Predictions of a model fitted to DFT for known or invented materials:

tetragonal Ti<sub>8</sub>FeZn<sub>3</sub> [P4/mmm, no. 123] by ML-r2SCAN meta-GGA -> width of the photon-energy range with hyperbolic dispersion 0.000 eV
monoclinic BiRhTe<sub>4</sub> [C2/m, no. 12] by ML-r2SCAN+rVV10 -> width of the photon-energy range with hyperbolic dispersion 0.001 eV
tetragonal Ti<sub>5</sub>In<sub>2</sub>Sn<sub>2</sub>Ge<sub>2</sub>Sb<sub>6</sub> [P4/mmm, no. 123] by ML-r2SCAN+rVV10 -> width of the photon-energy range with hyperbolic dispersion 0.000 eV
Hf3Co4Zn [R-3m] by ML-r2SCAN meta-GGA -> width of the photon-energy range with hyperbolic dispersion 0.000 eV
trigonal Mo<sub>10</sub>Si<sub>6</sub>N [P-31m, no. 162] by ML-r2SCAN meta-GGA -> width of the photon-energy range with hyperbolic dispersion 0.000 eV
CsTlZn2SbAu12 [I-4m2] by ML-r2SCAN meta-GGA -> width of the photon-energy range with hyperbolic dispersion 0.000 eV
hexagonal CaZnPt [P-62m, no. 189] by ML-r2SCAN meta-GGA -> width of the photon-energy range with hyperbolic dispersion 0.000 eV
tetragonal PdCuIr<sub>6</sub> [P4/mmm, no. 123] by ML-r2SCAN meta-GGA -> width of the photon-energy range with hyperbolic dispersion 0.000 eV